Surrogate-model predictions

According to estimated HSE, interstitial F paired with a Be-for-Zn substitution in InGaZnO4 (space group #10) (an ordered alloy) has a pairing energy (energy released on pairing) for (Be_Zn–F_i)^{0} from Be_Zn^{0} + F_i^{0} of 0.55 eV.